compound, space group, method, T_Debye [K]
SrAlF5, P21/c, ML-r2SCAN meta-GGA, 408
Y3Ag2Ga9, "Immm, No. 71", ML-r2SCAN meta-GGA, 321